Machine-learning estimates, not calculations

| formula | method | remark | work of separation W_sep [J m⁻²] |
|---|---|---|---|
| hcp Os (10-10)/rock-salt ThP (100) interface | surrogate r2SCAN+rVV10 | - | 4.26 |
| Pa-3 PdAs2(100) on I4/mmm Ba2PbO4(001) | surrogate r2SCAN+rVV10 | this method failed a lab check: work of separation | 1.62 |
| cubic ScPtSb (110)/TiSi2-type RuAl2 (111) interface | surrogate r2SCAN+rVV10 | - | 2.06 |
| fcc Rh (100)/antifluorite Na2O (111) interface | surrogate r2SCAN+rVV10 | this method failed a lab check: work of separation | 0.71 |
| fcc Pt (111)/rhombohedral AlF3 (10-11) interface | surrogate r2SCAN+rVV10 | this method failed a lab check: work of separation | 0.42 |
| orthorhombic W2C (010)/β-Ta2N (0001) interface | surrogate r2SCAN+rVV10 | - | 6.03 |
| tetragonal SrTiN2 (001)/tetragonal Ba2CaWO6 (110) interface | surrogate r2SCAN+rVV10 | - | 1.03 |
| R-3m PdCoO2(01-12) on P63mc CdS(10-10) | surrogate r2SCAN+rVV10 | this method failed a lab check: work of separation | 0.79 |
| P6/mmm ThNi2(10-11) on P6422 TaSi2(10-10) | surrogate r2SCAN+rVV10 | - | 3.64 |
| tetragonal PbClF (001)/rhombohedral RbLaSe2 (10-14) interface | surrogate r2SCAN+rVV10 | - | 0.38 |
| α-V3S (100)/trirutile MgSb2O6 (100) interface | surrogate r2SCAN+rVV10 | this method failed a lab check: work of separation | 4.08 |
| K (110) on Li2O (111) | surrogate r2SCAN+rVV10 | this method failed a lab check: a work of adhesion's change between two substrates | 0.2 |
| fcc Au (110)/cubic Si (100) interface | surrogate r2SCAN+rVV10 | this method failed a lab check: work of separation | 2.44 |
| Cr (110) on MgWO4 (010) | surrogate r2SCAN+rVV10 | this method failed a lab check: a work of adhesion's change between two substrates | 1.47 |
| P63/mmc Zr(10-11) on Fm-3m Au(100) | surrogate r2SCAN+rVV10 | - | 3.94 |
| P63/mmc Ti2GaC(0001) on P63/mcm Hf5Al3N(10-10) | surrogate r2SCAN+rVV10 | - | 3.88 |